Estimates, from a fitted model

Columns: ML-estimated band gap [eV]; ML-estimated enthalpy of formation [eV/atom]; ML-estimated bulk modulus [gigapascals]; ML-estimated room-temperature thermal conductivity [W m⁻¹ K⁻¹]
LaMnPS = 0.94, -1.6, 64, 3.54
GaTbS3 = 2.60, -1.7, 68, 1.44
CuOSSb (P4/nmm) = 1.43, -0.75, 73, 1.22
I4.95Bi4.05S6O7.5 = 1.76, -0.9, 35.1, 1.10
CoSSeY = 0.58, -1.5, 70, 2.12
Zn0.96Cu0.04S = 3.25, -1.0, 75, 9.6
H6I6IrO20 = 2.23, -0.57, 31.6, 1.31
BiLaS3 = 0.97, -1.4, 60, 0.70